{"formula": "Ir₂USi₂", "sg": "I4/mmm, tetragonal", "xc": "ML-r2SCAN meta-GGA", "volume [Å³/atom]": 16.4}
{"formula": "AlAgGa₂Hf₄", "sg": "R3̄m, rhombohedral", "xc": "ML-r2SCAN meta-GGA", "volume [Å³/atom]": 18.6}
{"formula": "ScCa₂TeO₆", "sg": "P2₁/c, monoclinic", "xc": "ML-r2SCAN+U", "volume [Å³/atom]": 12.6}
{"formula": "ScInV₂O₈", "sg": "I4̄m2, tetragonal", "xc": "ML-r2SCAN meta-GGA", "volume [Å³/atom]": 11.9}
{"formula": "Zr3Cd2B4", "sg": "P-3m1", "xc": "ML-GGA-PBEsol", "volume [Å³/atom]": 13.9}
{"formula": "La₅Si₃", "sg": "I4̄2m, tetragonal", "xc": "ML-revTPSS", "volume [Å³/atom]": 28.6}
{"formula": "BiSnIn₂Au₄", "sg": "Fmmm, orthorhombic", "xc": "ML-r2SCAN meta-GGA", "volume [Å³/atom]": 23.1}
{"formula": "NaCd2MnO4(OH)4", "sg": "P-1", "xc": "ML-r2SCAN meta-GGA", "volume [Å³/atom]": 11.0}